Surrogate-model predictions

Within surrogate r²SCAN+rVV10, Pm-3m LaPd3 (100) on a C2/m HgCdO2 (100) substrate (remark: this method failed a lab check: work of separation) is found to have a work of separation W_sep of 2.7 J/m2.
Within surrogate r²SCAN+rVV10, P2/c GdTaO4(11-1) on Fm-3m Rb2PtCl6(100) is found to have a work of separation W_sep of 0.3 J/m2.
P6/mmm Li3N (10-10) on a F-43m GaAs (111)A substrate was studied in surrogate r²SCAN+rVV10, where its work of separation W_sep equals 1.3 J/m2.
Within surrogate r²SCAN+rVV10, Pm-3m FeRh (100) on a R-3c Ga2O3 (0001) substrate (remark: this method failed a lab check: work of separation) is found to have a work of separation W_sep of 2.6 J/m2.
a Ca (111)/C (110) (diamond type) stack was studied in surrogate r²SCAN+rVV10 (remark: this method failed its lab check), where its work of separation W_sep equals 3.1 J/m2.
P63/mmc NiSb (10-11) on a P-3m1 MgI2 (01-11) substrate was studied in surrogate r²SCAN+rVV10 (remark: this method failed a lab check: work of separation), where its work of separation W_sep equals 0.7 J/m2.
Within surrogate r²SCAN+rVV10, R-3m KErTe2(0001) on R-3m Bi2Te2Se(0001) is found to have a work of separation W_sep of 0.3 J/m2.
Within surrogate r²SCAN+rVV10, Na(110) on VC(110) (rock salt structure) (remark: this method has passed no lab check, and failed one on pairs that react) is found to have a work of separation W_sep of 1.8 J/m2.